Machine-learning estimates, not calculations

compound & symmetry & case & functional & remark & result \\
\hline
monoclinic HfO2 & - & Y-on-Hf substitution paired with a Na-on-Hf substitution & estimated HSE & - & binding energy E_b (positive if bound) for (Na_Hf-Y_Hf)^{4-} from Na_Hf^{3-} + Y_Hf^{1-} -0.56 eV \\
w-AlN & - & Zn-on-Al substitution paired with an Y-on-Al substitution & ML-estimated HSE & - & binding energy E_b (positive if bound) for neutral pair from neutral constituents 0.16 eV \\
3C-SiC & - & Hf_i diffusion, doubly positive & ML-predicted r²SCAN & - & migration barrier 1.96 eV \\
α-quartz GeO2 & - & Li interstitial defect paired with a Fe-on-Ge substitution & ML-estimated HSE & - & binding energy E_b (positive if bound) for neutral pair from neutral constituents 3.47 eV \\
zinc-blende InP & F-43m & F on P's site next to Zn on In's site & ML-estimated HSE & - & binding energy E_b (positive if bound) for neutral pair from neutral constituents 1.68 eV \\
monoclinic ZrO2 & No. 14 & Se-on-O substitution paired with an In-on-Zr substitution & surrogate HSE & - & binding energy E_b (positive if bound) for Fermi level in the middle of the gap 0.5 eV \\
zircon-type HfSiO4 & - & O vacancy paired with a Cd-on-Si substitution & ML-HSE & - & binding energy E_b (positive if bound) for neutral pair from neutral constituents 7.17 eV \\
tetragonal SnO & - & W_i diffusion, net charge +4 & ML-HSE & - & migration barrier 1.35 eV \\
quartz (SiO2) & No. 154 & Na interstitial defect paired with a Cu interstitial defect & estimated HSE & shallow levels aren't counted & charge-state transition level (0/2−) referenced to the VBM 7.69 eV \\
wurtzite GaN & No. 186 & La-on-Ga substitution paired with a Ge-on-Ga substitution & ML-estimated HSE & - & binding energy E_b (positive if bound) for (Ge_Ga-La_Ga)^{1+} from Ge_Ga^{1+} + La_Ga^{0} 0.11 eV \\
C & Fd-3m & Cr on C's site next to Sb on C's site & ML-predicted HSE & shallow levels aren't counted & charge-state transition level (2+/1+) referenced to the VBM 1.15 eV \\
beta-Ga2O3 & - & N interstitial defect paired with a Sn-on-Ga substitution & ML-HSE & shallow levels aren't counted & charge-state transition level (2+/1+) under the CBM 2.27 eV \\